Properties predicted by machine learning for known or invented materials (not calculations).

With ML-DFT-r2SCAN, we obtain for BeMg3Li4As3N [F-43m] a high-frequency relative permittivity of 7.15.
With ML-DFT-r2SCAN, we obtain for MoCs6S2O12 [Pa-3] an ion-clamped dielectric constant (r²SCAN) of 2.68.